# Estimates from a network trained on simulations (not first-principles results)

formula & symmetry & case & theory & remark & result \\
\hline
InGaO$_3$(0001) (P6$_3$/mmc) covered by lanthanum disilicate (001) (P2$_1$/c) & - & - & ML-r2SCAN+rVV10 & this method failed a lab check & interfacial work of separation 1.43 J m⁻² \\
RbAlGeO$_4$ & Pna2$_1$ & - & ML-DFT (r2SCAN) & - & average electron effective mass 0.45 m_e \\
dizirconium silicide on top of indium arsenide (100) & - & - & ML-DFT (r2SCAN) & - & specific interfacial energy 0.00 J m⁻² \\
Zr2N2S & P63/mmc & (10-10) surface & ML-r2SCAN+rVV10 & - & surface energy per unit area 1.50 J m⁻² \\
Ca$_2$P$_2$S$_6$ & P2$_1$/c & substitutional I on the S site & ML-r2SCAN with HSE06 band edges & further charges may be stable & trap level E$_t$ − E$_v$ (+/0) 2.33 eV \\
CrNb$_{12}$O$_{10}$ & I4mm & (110) surface & an ML model of the study of adsorption in HSE06+D4 (starting from r2SCAN's structures) & - & CO adsorption energy (HSE06+D4) -2.98 eV \\
Ga$_{26}$SbC$_9$N$_{39}$ & Pm & (11-1) surface & ML-DFT (r2SCAN) & - & ionization potential 5.33 eV \\
I-42d CuInSe2(101) on P4mm BaTiO3(100) & - & - & ML-r2SCAN+rVV10 & this method failed a lab check & interfacial work of separation 0.59 J m⁻² \\